Surrogate-model predictions

Q: What does ML-predicted HSE06 give for a single Ge atom replacing Sc next to the W-on-Sc substitution in cubic Sc2O3 (Ia-3)?
A: The binding energy associated with Ge_Sc(-1) + W_Sc(0) → Ge_Sc–W_Sc(-1) is 0.49 eV.

Q: What does ML-estimated HSE06 give for a complex of a single Mo vacancy and substitutional Be on the Mo site at nearest-neighbour separation in 2H-MoS2?
A: The stabilization energy of the pair in Be_Mo(0) + v_Mo(0) → Be_Mo–v_Mo(0) is 1.84 eV.

Q: What does ML-r2SCAN give for the interstitial P atom with charge +1 in ZnTe (zinc-blende)?
A: The hopping barrier for long-range diffusion is 0.53 eV.

Q: What does ML-estimated HSE06 give for a single In vacancy as a nearest neighbour of S at a site normally held by O in InGaZnO4 (P2/m) (an ordered alloy)?
A: The binding energy of the complex formed via S_O(+1) + v_In(0) → S_O–v_In(+1) is 4.92 eV.

Task: estimate the estimated HSE06 result for a substitutional P dopant paired with vanadium in an interstitial position in silicon-I.
Answer: binding energy (positive if they attract) (Fermi level at mid-gap) -0.22 eV

Q: What does ML-r2SCAN give for Ta interstitial carrying total charge +3 in Al2O3 (θ-phase)?
A: The migration enthalpy is 1.31 eV.

Q: What does ML-estimated r2SCAN give for interstitial S atoms in the -2 charge state in diamond?
A: The migration enthalpy is 4.03 eV.

Task: estimate the ML-estimated HSE06 result for the nearest-neighbour configuration of one Li atom in an interstitial position and Si occupying one Ti site in anatase (TiO2).
Answer: binding energy of the complex formed via Si_Ti(0) + Li_i(+1) → Si_Ti–Li_i(+1) 0.23 eV